Machine-learning estimates (not simulated directly):

Within ML-r2SCAN, the (010) facet of BaLaMgNbO<sub>6</sub> (#7) is found to have an ionization potential of 5.87 eV.
Within ML-r2SCAN+rVV10, an orthorhombic YSi (010)/tetragonal InGaAs<sub>2</sub> (112) [zincblende (110)] stack (remark: this method failed a lab check) is found to have a work of separation of 1.45 J/m².
RaCr2TeO7 (P-1) was studied in ML-r2SCAN+U (remark: without LO-TO splitting), where its highest zone-center phonon frequency equals 787 cm⁻¹.
Within ML-r2SCAN+rVV10 with HSE06 band edges, the tetragonal ZnP<sub>2</sub> (001)/cubic BaSnO<sub>3</sub> (100) heterointerface is found to have a valence offset (film less substrate) of 1.81 eV.
Li<sub>2</sub>RaSe<sub>2</sub> (#139) was studied in ML-r2SCAN, where its predicted band gap equals 2.55 eV.
Within ML-r2SCAN+rVV10, a cubic RuAl (100)/cubic InP (111)B stack (remark: this method failed a lab check) is found to have a work of separation of 4.34 J/m².
O<sub>Mo</sub> in Ga<sub>2</sub>MoO<sub>6</sub> (#1) was studied in ML-r2SCAN with HSE06 band edges (remark: further charges may be stable), where its transition level above valence band (+1/0) equals 1.42 eV.
Within ML-r2SCAN, amorphous Zn51In49 oxide (remark: a learned potential made the glass) is found to have a static dielectric constant of 14.6.
Within ML-r2SCAN, MgCd<sub>4</sub>Fe<sub>2</sub>Se<sub>5</sub>S<sub>3</sub> (#2) is found to have a bulk modulus of 47.4 GPa.
V on Cd's site in Cd4SeS3 (R3m) was studied in ML-HSE06 (remark: further charges may be stable), where its transition level above valence band (+1/0) equals 1.42 eV.
V<sub>Pt</sub><sup>0</sup> in TiTa<sub>2</sub>Pt (#123) (Pt-rich conditions) was studied in ML-r2SCAN, where its formation energy equals 3.71 eV.
Bi<sub>3</sub>Ru in contact with HfO<sub>2</sub> was studied in ML-r2SCAN (remark: a learned potential made the glass), where its unrelaxed work of separation equals 0.14 J/m².